Surrogate-model predictions

estimated HSE06 predicts that a defect pair of an interstitial Be atom and a Ti substitutional on Ga (Be_{i}–Ti_{Ga}) in hexagonal gallium(III) nitride (remark: shallow levels aren't counted) has a (2+/3+) level relative to the valence band maximum of 1.65 eV.
estimated HSE06 predicts that a defect pair of a vanadium substitutional on Si and an Au substitutional on C in 4H-silicon carbide has a pairing energy (isolated defects minus complex) for Au_{C} (q = -1) + vanadium_{Si} (q = -1) → (Au_{C}-vanadium_{Si}) (q = -2) of 1.39 eV.
ML-HSE06 gives As on N's site next to P on N's site in wurtzite AlN (space group P63mc) a pairing energy (isolated defects minus complex) for Fermi energy at the conduction band edge of 0 eV.
estimated HSE06 gives interstitial Fe next to interstitial Li in C (space group Fd-3m) (remark: shallow levels aren't counted) a (0/+) level relative to the valence band maximum of 3.39 eV.
surrogate HSE06 predicts that a defect pair of an interstitial C atom and a Ba substitutional on Hf (C_{i}–Ba_{Hf}) in m-hafnia has a pairing energy (isolated defects minus complex) for Ba_{Hf} (q = -2) + C_{i} (q = +1) → (Ba_{Hf}-C_{i}) (q = -1) of 1.31 eV.
surrogate HSE06 gives a defect pair of a P substitutional on O and a Mg substitutional on Ti (PO–MgTi) in rutile titania (remark: shallow levels aren't counted) a (3-/3+) level relative to the valence band maximum of 2.27 eV.
ML-HSE06 predicts that Lu on Zn's site next to Mn on Zn's site in InGaZnO4 (space group P2/m) (an ordered alloy) has a pairing energy (isolated defects minus complex) for Fermi energy at mid-gap of 0.1 eV.
ML-HSE06 gives a defect pair of an O vacancy and a C substitutional on Al (VO–CAl) in theta-aluminum oxide (remark: shallow levels aren't counted) a (-/0) level relative to the valence band maximum of 4.87 eV.